* HfNiSn (space group F-43m), Hf migration by the interstitial mechanism, path: the easiest: ML-HSE06 on a learned potential's paths E_mig 2.28 eV
* ThPN₃ (space group R3̄m), V_N migration, ion charge: -3, path: the easiest: ML-r2SCAN on a learned potential's paths E_mig 1.24 eV